compound; symmetry; theory; below-bandgap Fresnel reflectance
Ag₂ZnSiTeS₃; Cm; ML-r2SCAN; 0.195
Hf₃Zr₄I₉Br₂N₃; C2/c; ML-HSE06; 0.205
nickel phosphorus triselenide; C2/m; ML-HSE06; 0.233
CaB2O4; Pnma; ML-r2SCAN; 0.0637
Y2TiWO8; I-4; ML-r2SCAN; 0.129
ordered Mg₁.₅Cd₀.₅OF₃; R3̄; ML-r2SCAN and r2SCAN+rVV10; 0.0419
Ti₃CrCu₄As₈S₂₄; Ibam; ML-r2SCAN; 0.306
ordered Ta₁.₇₅Nb₀.₂₅SnSe₆; P1; ML-r2SCAN and HSE06; 0.288
Cs3La(BO3)2; I41/amd; ML-r2SCAN; 0.074
AlMoO₄; I4₁md; ML-r2SCAN+U and HSE06; 0.153
ZnS₂O₅; C2/c; ML-r2SCAN; 0.077
KLaZrO4; P4/nmm; ML-HSE06; 0.095
Co₄ReMo₃F₂₀; P2/m; ML-HSE06; 0.0513
Mg2Sc2Se5; P-3m1; ML-r2SCAN and r2SCAN+rVV10; 0.202
Zn₂PbSiN₄; I4̄; ML-r2SCAN; 0.209
Li₄Mg(NH₂)₆; C222₁; ML-HSE06; 0.0517